| crystal | space group | case | theory | remark | result |
|---|---|---|---|---|---|
| Rb3NaPaFeSe6 | Pm | - | ML-r²SCAN+rVV10 | - | shear modulus 12 GPa |
| CsNa2SbCl6 | R3 | - | ML-HSE06 hybrid DFT | - | predicted band gap 4.5 eV |
| ZrSn3(111) surface | Pm-3m | - | ML-r²SCAN+rVV10 | - | work function 4.2 eV |
| Al0.3125Ga0.6875As/In0.3125Al0.6875P on InP(001) | - | - | ML-HSE06 with spin–orbit coupling | this method failed a lab check | electron barrier from the first layer into the second 0.0 eV |
| I4/mmm La2O2Te(102) on F-43m GaAs(110) | - | - | ML-r²SCAN+rVV10 with HSE06 band edges | - | valence offset (film less substrate) 0.5 eV |
| MoO2Br2 | Cc | Mo on Br's site, in the growth that favours it most | ML-r²SCAN with HSE06 band edges | further charges may be stable | formation energy with Fermi level in mid gap 2.8 eV |
| HfAgAs2Se6 bilayer | - | - | ML-r²SCAN+rVV10 | this method failed a lab check | work of separation 0.31 J/m² |
| Ta2C(210) surface | Pnma | - | ML-r2SCAN meta-GGA | - | work function 4.5 eV |
| Ag3TaTe2S2 | Cmm2 | at 300 K | ML-r²SCAN+rVV10 | - | isotopically pure lattice thermal conductivity 1.8 W/(m K) |
| HfCoP2 | Pmmm | - | ML-r2SCAN meta-GGA | - | mean linear thermal expansion at 300 K 9 ppm/K |
| NaCo2AgS4 | P6_3/mmc | at 300 K | ML-r2SCAN meta-GGA | - | isotopically pure lattice thermal conductivity 9 W/(m K) |
| Ba2In2O5 | C2/c | (110) surface, from the bulk band edges | ML-HSE06 hybrid DFT | - | ionization energy 4.6 eV |
| SrPtPb | F-43m | - | ML-GGA-PBEsol | - | shear modulus 19 GPa |
| Al0.6875In0.3125As/AlP on GaAs(001) | - | - | ML-HSE06 with spin–orbit coupling | this method failed a lab check | electron barrier from the first layer into the second -0.5 eV |
| TaCo2B4 | Immm | - | ML-GGA-PBEsol | - | predicted band gap 0.0 eV |
| BaSrHgAs2(010) surface | Cmc2_1 | from the bulk band edges | ML-r²SCAN+rVV10 | - | ionization energy 2.9 eV |